Approximate values from a learned model

[ML-DFT (r2SCAN)] SiAlN [#43]: interband ε2 at 5 eV = 7.87
[ML-DFT (r2SCAN)] Y6CuPt2 [#189]: interband ε2 at 5 eV = 6.94
[ML-DFT (r2SCAN)] CaCuSr [#189]: interband ε2 at 5 eV = 2.30
[ML-DFT (r2SCAN)] LaY2Zn3Ni8 [P31m]: interband ε2 at 5 eV = 6.25
[ML-DFT (r2SCAN)] Zr4Ta [Ibam]: interband ε2 at 5 eV = 9.3
[ML-r2SCAN+rVV10] Ca2PtSbY [P4/mmm]: interband ε2 at 5 eV = 7.47
[ML-DFT (r2SCAN)] YSc6Zn3Cu2 [#143]: interband ε2 at 5 eV = 6.65
[ML-r2SCAN+rVV10] Sr8In2AgSn2Sb4P4 [#2]: interband ε2 at 5 eV = 7.26
[ML-DFT (r2SCAN)] ScNiBi [#216]: interband ε2 at 5 eV = 10.4
[ML-DFT (r2SCAN)] In10Ge4N3 [#139]: interband ε2 at 5 eV = 5.97
[ML-DFT (r2SCAN)] Sr4TaB2Pt3C5 [#65]: interband ε2 at 5 eV = 4.73
[ML-DFT (r2SCAN)] Ca5Ir2Ag2 [#64]: interband ε2 at 5 eV = 3.81